- Rb2AgAsS4 in I-4, (100) surface: ML-r2SCAN valence band maximum below the vacuum level 5.41 eV
- Al1 Ba1 S5 Sc1 Zn1 (11-20) surface in R3m, rhombohedral: ML-r²SCAN+rVV10 valence band maximum below the vacuum level 5.74 eV
- Se4 Sn1 Sr3 (102) surface in Pmmm, orthorhombic: ML-r²SCAN+rVV10 valence band maximum below the vacuum level 4.15 eV
- strontium metaphosphate (0001) surface in P63/mcm, hexagonal: ML-r2SCAN valence band maximum below the vacuum level 4.01 eV
- Mg2Ga3IrO8 in R-3m, (01-15) surface: ML-r2SCAN valence band maximum below the vacuum level 4.70 eV
- Ga1 Mo1 O6 Zr1 (110) surface in P42nm, tetragonal: ML-r2SCAN valence band maximum below the vacuum level 5.54 eV
- Pr2 Se5 Zr1 (201) surface in Pnma, orthorhombic: ML-r²SCAN+rVV10 (remark: 4f levels left out) valence band maximum below the vacuum level 5.30 eV
- In2 O9 Si4 (21-31) surface in P63/m, hexagonal: ML-r²SCAN+U valence band maximum below the vacuum level 5.47 eV
- Al1 Gd1 Li2 O4 (100) surface in I-42m, tetragonal: ML-LDA valence band maximum below the vacuum level 6.01 eV
- ordered In0.8Al0.2N (110) surface in I-4, tetragonal: ML-r2SCAN valence band maximum below the vacuum level 5.43 eV
- Ca1 Sb2 Zn2 (10-11) surface in P-3m1, trigonal: ML-r²SCAN+rVV10 valence band maximum below the vacuum level 3.96 eV
- Ga1 N3 Pt1 Zn1 (010) surface in Cc, monoclinic: ML-r2SCAN valence band maximum below the vacuum level 5.15 eV
- thallium monosulfide (001) surface in Immm, orthorhombic: ML-r²SCAN+rVV10 valence band maximum below the vacuum level 4.82 eV
- indium(III) arsenate (011) surface in Cmcm, orthorhombic: ML-r²SCAN+U valence band maximum below the vacuum level 8.03 eV
- CdGaGeI in Pmma, (001) surface: ML-r²SCAN+rVV10 valence band maximum below the vacuum level 4.89 eV
- Ba7Al2O10 in P-1, (001) surface: ML-r²SCAN+U+rVV10 valence band maximum below the vacuum level 3.24 eV